ML-r2SCAN+rVV10 with HSE06 band edges predicts that monolayer ZrSe2 on Os(10-10) (remark: this method failed a lab check) has a Schottky barrier Φn of 0.43 eV.